Machine-learning estimates (not first-principles results):

We ran ML-r2SCAN, quasi-harmonic to first order on VAm2O4 in I4/mmm and found that its mean linear thermal expansion at 300 K by r2SCAN is 9.9 10⁻⁶/K.
We ran ML-r2SCAN, quasi-harmonic to first order on Pt2Ni in P-6m2 and found that its mean linear thermal expansion at 300 K by r2SCAN is 11.0 10⁻⁶/K.
We ran ML-r2SCAN, quasi-harmonic to first order on Ca2YHoNi8 in P4/mmm and found that its mean linear thermal expansion at 300 K by r2SCAN is 12.8 10⁻⁶/K.
We ran ML-r2SCAN on SnLiP in R3m and found that its mean linear thermal expansion at 300 K is 16.1 ppm/K.
When V-phase Ni4Nb4Si7 is calculated with ML-r2SCAN, quasi-harmonic to first order, the mean linear thermal expansion at 300 K by r2SCAN is 8.2 10⁻⁶/K.
We ran ML-r2SCAN, quasi-harmonic to first order on AgCu6Zn22Sc3 in R3 and found that its mean linear thermal expansion at 300 K by r2SCAN is 17.9 10⁻⁶/K.
We ran ML-r2SCAN, quasi-harmonic to first order on Al2ScGaS6 in Pmn21 and found that its mean linear thermal expansion at 300 K by r2SCAN is 9.0 10⁻⁶/K.
When Re12CrBa6Se10S16 in P-1 is calculated with ML-r2SCAN+rVV10, quasi-harmonic to first order, the mean linear thermal expansion at 300 K by r2SCAN is 10.4 10⁻⁶/K.